Estimates, from a fitted model

# ML-estimated band gap [electronvolts]; ML-estimated volume per atom [Å³]; ML-estimated formation enthalpy [eV/atom]; ML-estimated shear modulus [GPa]; ML-estimated heat conductivity [W/m·K]
MnTeO4 is 2.52 12.2 -1.54 55 6.2
Cu2.07Zn0.96Hg0.1Ge0.86Si0.1Se4 is 1.32 22 -0.43 28 1.8
Rb2GeAs2Se6 is 1.65 30 -0.60 9 0.68
K8SiNi2Se2O14 is 3.55 16.3 -1.84 20 1.2
K2NaAl0.5Sc0.5As2 (Ibam) is 1.39 28 -0.79 14 1.0
CdTaLiS4 (Pna2_1) is 2.35 22 -1.08 17 1.3
InCsSiSe4 is 2.72 32 -0.92 10 0.73
AlKGeO4 is 6.03 15.2 -2.62 29 3.1
PbCs2I6 is 1.69 46 -1.05 5.3 0.33
Mg2V0.2Ta0.8N3 (Cmc2_1) is 2.82 12.4 -1.23 71 4.3
Sb0.36In0.64SeI is 1.84 33 -0.46 10 0.56
CdTe0.4Se0.6 is 1.42 30 -0.63 15 2.9
Ga3.76In0.24GeSe7 is 2.37 25 -0.68 20 1.0
Ge0.34Sn0.66O2 is 3.90 11.0 -1.98 110 38
Sc2LiAgF8 is 6.02 12.2 -3.53 29 1.6
PbI0.8F0.2Br is 2.79 33 -0.92 9 0.36
Zn10SiAs8 is 1.13 20 -0.28 34 2.3
V2CoBaO7 (P-1) is 1.76 13.6 -2.47 32 1.8
Eu2Ge2Te7 is 0.67 32 -0.77 13 0.78
Nb2Tl3CuTe0.48Se11.52 is 0.86 27 -0.47 13 0.60
Os0.06Ru0.94O2 is 0.55 10.4 -1.08 100 25
calcium arsenide (Ca3As2) is 1.56 28 -1.28 25 2.8
ZnTbBr4 is 4.22 31 -1.75 9 0.71
LaCsSe2 is 3.20 36 -2.03 19 1.5
Cs2PdCl2.82Br3.18 is 1.65 32 -1.26 6.4 0.63
SiP2S6 is 3.20 24 -0.48 9 3.1
Hg3ZnHS2Cl5 is 3.13 24 -0.75 10 0.41
Cu2Ce2GeO7 is 2.07 12.9 -2.46 58 3.2
ScRbK2Cl6 (Fm-3m) is 5.28 30 -2.36 10 1.1
Cu2CdGe0.4Sn0.6Se4 is 1.01 24 -0.42 22 1.9
Pr5B2Cl9 is 1.46 26 -2.12 18 2.6
K1.98Na0.02S (Fm-3m) is 2.18 34 -1.33 10 3.3